{"formula": "a-SiO2/(In,Dy)Ox/a-HfO2 (In:Dy = 75:25 in the interlayer)", "xc": "ML-r²SCAN", "remark": "a learned potential made the glass; this method failed a lab check; the HfO2 is largely crystalline", "ΔVt [V]": -0.197}
{"formula": "a-SiO2/(Pm,In)Ox/a-HfO2 (Pm:In = 75:25 in the interlayer)", "xc": "ML-r²SCAN", "remark": "a learned potential made the glass; this method failed a lab check; the HfO2 is largely crystalline", "ΔVt [V]": -0.462}
{"formula": "amorphous SiO2/HfO2 with an oxide layer of 75% Gd and 25% Po", "xc": "ML-r²SCAN", "remark": "a learned potential made the glass; this method failed a lab check; the HfO2 is largely crystalline", "ΔVt [V]": -0.723}
{"formula": "a-SiO2/(Nb,Zr)Ox/a-HfO2 (Nb:Zr = 50:50 in the interlayer)", "xc": "ML-r²SCAN", "remark": "a learned potential made the glass; this method failed a lab check; the HfO2 is largely crystalline", "ΔVt [V]": -0.114}
{"formula": "TiO_x-inserted amorphous SiO2/HfO2 at a cation dose of 3.6×10¹⁴ cm⁻²", "xc": "ML-r²SCAN", "remark": "a learned potential made the glass; this method failed a lab check; the HfO2 is largely crystalline", "ΔVt [V]": -0.090}
{"formula": "PbO_x-inserted amorphous SiO2/HfO2 at a cation dose of 10.9×10¹⁴ cm⁻²", "xc": "ML-r²SCAN", "remark": "a learned potential made the glass; this method failed a lab check; the HfO2 is largely crystalline", "ΔVt [V]": -0.914}
{"formula": "a-SiO2/(Ba,P)Ox/a-HfO2 (Ba:P = 50:50 in the interlayer)", "xc": "ML-r²SCAN", "remark": "a learned potential made the glass; this method failed a lab check; the HfO2 is largely crystalline", "ΔVt [V]": -0.846}
{"formula": "amorphous SiO2/HfO2 with an oxide layer of 50% C and 50% Gd", "xc": "ML-r²SCAN", "remark": "a learned potential made the glass; this method failed a lab check; the HfO2 is largely crystalline", "ΔVt [V]": -0.480}
{"formula": "a-SiO2/(La,Nb)Ox/a-HfO2 (La:Nb = 75:25 in the interlayer)", "xc": "ML-r²SCAN", "remark": "a learned potential made the glass; this method failed a lab check; the HfO2 is largely crystalline", "ΔVt [V]": -0.504}
{"formula": "a-SiO2/(Ba,Bi)Ox/a-HfO2 (Ba:Bi = 75:25 in the interlayer)", "xc": "ML-r²SCAN", "remark": "a learned potential made the glass; this method failed a lab check; the HfO2 is largely crystalline", "ΔVt [V]": -1.297}
{"formula": "a-SiO2/(Lu,W)Ox/a-HfO2 (Lu:W = 75:25 in the interlayer)", "xc": "ML-r²SCAN", "remark": "a learned potential made the glass; this method failed a lab check; the HfO2 is largely crystalline", "ΔVt [V]": -0.121}
{"formula": "amorphous SiO2/HfO2 with an oxide layer of 50% Mo and 50% Ta", "xc": "ML-r²SCAN", "remark": "a learned potential made the glass; this method failed a lab check; the HfO2 is largely crystalline", "ΔVt [V]": -0.286}